Properties predicted by machine learning for real and hypothetical materials.

- Pd(110)/1L α-In2Se3 (octahedral In down) junction: ML-r2SCAN+rVV10 work of separation without relaxation 1.82 J m-2